1. monoclinic K2Ag2ThSe4 (No. 12): ML-DFT (r2SCAN) mean lattice thermal conductivity with one isotope of each element at 300 K by the Boltzmann equation in r2SCAN 0.81 W/(m K)